# Estimates from a network trained on simulations for materials that may not exist (not simulated directly)

ML-r2SCAN predicts that the (111) surface of MnNi7As2 in I4/mmm has an electron work function of 4.62 eV.
ML-r²SCAN+rVV10 gives a-Al2O3–MgO (42.9 mol% Al2O3, 57.1 mol% MgO) (remark: a learned potential made the glass) a formation energy E_f of -3.13 eV per atom.